Rough figures, taken from calculations and perturbed at random

approximate DFT-HSE06 run on HfZrO4 (Pc), Al on Hf's site next to La on Hf's site, an ordered alloy (remark: the host may rearrange around Al_Hf–La_Hf(+2); the host may rearrange around Al_Hf–La_Hf(+1)) finished: ε(2+/+) − Ev = 0.19 eV
approximate DFT-HSE06 run on θ-Al2O3, Pt interstitial migration, neutral finished: migration energy (Em) parallel to [0 1 0] = 0.61 eV
approximate DFT-HSE06 run on alpha-quartz SiO2 (#154), (Li_i + V_Si) complex (remark: the atom fills the vacancy; v_Si–Li_i(-3) may not be converged; v_Si(-4) may not be converged) finished: binding energy (V_Si (q = -4) + Li_i (q = +1) → (V_Si-Li_i) (q = -3), positive if bound) = 5.26 eV
approximate DFT-HSE06 run on β-Ga2O3, (V_Ga + Mg_Ga) complex (remark: Mg_Ga–v_Ga(+2) can rearrange into a lower defect; the host may rearrange around Mg_Ga–v_Ga(+2); Mg_Ga–v_Ga can rearrange into a lower defect; v_Ga(+1) can rearrange into a lower defect; the host may rearrange around v_Ga(+1); v_Ga can rearrange into a lower defect) finished: binding energy (Mg_Ga (q = +1) + V_Ga (q = +1) → (Mg_Ga-V_Ga) (q = +2), positive if bound) = 1.29 eV